TiMnGe4 in F222, no. 22 by ML-r2SCAN => estimated electronic band gap 0.00 eV
CuCo4BeO8 in F-43m by ML-r2SCAN => estimated electronic band gap 0.16 eV
Hf2Zr7ScNbRh in Pmmn by ML-r2SCAN => estimated electronic band gap 0.00 eV
Rb2TeSe2 in Cmc21, no. 36 by ML-r2SCAN+rVV10 => estimated electronic band gap 1.00 eV
Ag4Mg2F9 in C2/c, no. 15 by ML-r2SCAN => estimated electronic band gap 0.00 eV
RhGa7Ru4 in P-1, no. 2 by ML-r2SCAN => estimated electronic band gap 0.00 eV
Ba6Sc7Ga2Ni2 in P-4m2 by ML-r2SCAN => estimated electronic band gap 0.00 eV
V4CrZn in P4/mmm, no. 123 by ML-r2SCAN => estimated electronic band gap 0.00 eV